Surrogate-model predictions

According to ML-predicted r²SCAN+rVV10, fluorite ThO2(111)/trigonal La2O3(01-11) has a work of separation (WoS) of 1.49 J m-2.

At the ML-predicted r²SCAN+rVV10 level, tetragonal MoO2(100)/β-BaCu4S3(010) (remark: this method failed a lab check: work of separation) shows a work of separation (WoS) of 0.79 J m-2.

At the ML-predicted r²SCAN+rVV10 level, Sc(0001) bonded to α-MoB-structured WB(112) (remark: this method has passed no lab check, and failed one on pairs that react) shows an interfacial cleavage energy of 4.08 J m-2.

According to ML-predicted r²SCAN+rVV10, TiO2(100) [P4_2/mnm]/tetragonal CuAlS2(101) has a work of separation (WoS) of 0.8 J m-2.

According to ML-predicted r²SCAN+rVV10, L12 NbIr3(100)/C15 YRh2(110) has a work of separation (WoS) of 4.47 J m-2.

At the ML-predicted r²SCAN+rVV10 level, CoAl(110) bonded to rock salt-structured VC(001) (remark: this method has passed no lab check, and failed one on pairs that react) shows an interfacial cleavage energy of 2.79 J m-2.

At the ML-predicted r²SCAN+rVV10 level, tetragonal Y2Ge2O7(001)/tetragonal SrO2(001) shows a work of separation (WoS) of 0.77 J m-2.

According to ML-predicted r²SCAN+rVV10, Pm-3n Nb3Au(100) on R-3m MoB2(10-11) has a work of separation (WoS) of 4.53 J m-2.

At the ML-predicted r²SCAN+rVV10 level, CrB-type NiB(111)/tetragonal V3B2(201) shows a work of separation (WoS) of 4.57 J m-2.

At the ML-predicted r²SCAN+rVV10 level, P4/nmm SnO(001) on Pnma InSbS3(001) shows a work of separation (WoS) of 0.28 J m-2.

According to ML-predicted r²SCAN+rVV10, bcc Li(110)/monoclinic LaNbO4(110) (remark: this method failed a lab check: work of separation) has a work of separation (WoS) of 1.17 J m-2.

According to ML-predicted r²SCAN+rVV10, monoclinic TiS3(001)/tetragonal Ba2ZnN2(001) has a work of separation (WoS) of 0.77 J m-2.